cubic ScNi(111) slab in Pm-3m | ML-r2SCAN | surface energy γ: 1.7 J/m^2